* Hf3Pd2Tc4Zr3 (Immm, No. 71): ML-r2SCAN estimated energy gap 0.00 eV
* PtSr3 (Cmcm, No. 63): ML-r2SCAN+rVV10 estimated energy gap 0.00 eV
* Pd6Au2Ag (I-42m): ML-r2SCAN estimated energy gap 0.00 eV
* HfTa5MnNb2Au4 (Pmmm): ML-r2SCAN estimated energy gap 0.00 eV
* Cu4OS3 (P3_121, No. 152): ML-r2SCAN estimated energy gap 0.00 eV
* Ca2Ni3PtSn4 (P-4m2): ML-r2SCAN estimated energy gap 0.00 eV
* Ba2InOSr (P4/mmm, No. 123): ML-r2SCAN+rVV10 estimated energy gap 0.00 eV
* Fe2Ga2SiTe2 (P-6m2, No. 187): ML-r2SCAN estimated energy gap 0.00 eV